According to ML-r2SCAN+rVV10 with HSE06 band edges, the CuAu(101)–ZnF$_{2}$(110) interface has an electron barrier of 1.47 eV.